ML-r2SCAN+rVV10 predicts that Ac$_{3}$AuSiSe$_{7}$ (space group P6$_{3}$) has a m$_{e}$* of 0.69 m_0. ML-r2SCAN meta-GGA gives a (100)-oriented surface of GdTa$_{3}$O$_{9}$ (gadolinium tantalum oxide) (space group P2$_{1}$/m) an E$_{surf}$ of 1.10 J m⁻². ML-r2SCAN+rVV10 with HSE06 band edges predicts that P63/mmc LaSeF(0001) on P4/nmm CaHI(001) has a barrier height for holes going from LaSeF to CaHI of 2.05 eV. ML-r2SCAN+rVV10 gives Li$_{6}$Nb$_{2}$S$_{5}$ (lithium niobium sulfide) (space group P4$_{2}$/mmc) a G-modulus of 36.1 GPa.